Estimated by a model fitted to DFT

With ML-r²SCAN+rVV10, we obtain for fcc Cu (100) grown on cubic YPt₃ (100) a work of interfacial separation of 3.93 J m-2. Calculations on cubic ZrRh₃ (111) grown on tetragonal Ni₂B (110) with ML-r²SCAN+rVV10 yield a work of interfacial separation of 4.3 J m-2. Calculations on cubic LaPd₃ (110) grown on hexagonal TaSi₂ (0001) with ML-r²SCAN+rVV10 yield a work of interfacial separation of 3.75 J m-2. Calculations on V(110) on TiSi(210) (FeB structure) with ML-r²SCAN+rVV10 (remark: this method has passed no lab check, and failed one on pairs that react) yield a work of separation (WoS) of 4.13 J m-2.